Learned estimates of DFT results

According to ML-DFT (r2SCAN), cubic Mn2Pt6B (Fm-3m) (remark: without LO-TO splitting) has a highest-frequency Γ mode without LO–TO splitting of 552 cm^-1. According to ML-DFT (r2SCAN), the (20-25) rhombohedral CaTi3N4 surface (R-3m) has an E_vac − E_F of 2.37 eV. At the ML-r²SCAN+U level, monoclinic PbCrSeO6 (C2) shows a high-frequency dielectric constant ε_∞ of 5.82. At the ML-hybrid DFT (HSE06) level, rhombohedral Li2CaSn2K4 (R-3m) shows a predicted VBM–CBM gap of 0.66 eV. At the ML-HSE06+SOC level, InP0.9375Sb0.0625/GaSb on In0.5625Al0.4375As(110) (remark: this method failed a lab check) shows a valence band offset (InP0.9375Sb0.0625 relative to GaSb) of -1.07 eV. At the ML-r²SCAN+rVV10 level, monoclinic C5H3AgO3 (P2_1/c) shows a predicted VBM–CBM gap of 2.55 eV. According to ML-r²SCAN, quasi-harmonic to first order, triclinic Ca5La5CuNi4O20 (P1) has an α_V/3 at 300 K (r2SCAN) of 11.0 ppm/°C. At the ML-DFT (r2SCAN) level, orthorhombic Cs2MgGeS4 (Fddd) shows an effective mass of electrons of 0.98 m_0. According to ML-DFT (r2SCAN), tetragonal V4Re3Tc (I4/mmm) has a B_0 of 292 GPa. At the ML model of a dielectric-dependent hybrid+SOC level, the junction between KTaxSb1−xO3 (x = 0.25) and sodium antimonate on a (001) NdScO3 substrate (remark: this method failed a lab check) shows a valence band offset (KTa0.25Sb0.75O3 relative to NaSbO3) of 0.15 eV. At the ML-DFT (r2SCAN) level, triclinic CaLa4Y4 (P-1) shows a formation enthalpy of 0.05 eV/atom. At the ML-DFT (r2SCAN) level, WC on ZnO(000-1) shows a specific interface energy γ_i of 0.08 J/m^2.